Machine-learning estimates for real and hypothetical materials (not simulated directly).

With ML-r2SCAN meta-GGA, we obtain for orthorhombic AlSn₅Ca₆ (No. 65) a hyperbolic bandwidth of 0.000 eV.
Calculations on orthorhombic AgPt₂Sr₂ (No. 71) with ML-r2SCAN meta-GGA yield a hyperbolic bandwidth of 0.000 eV.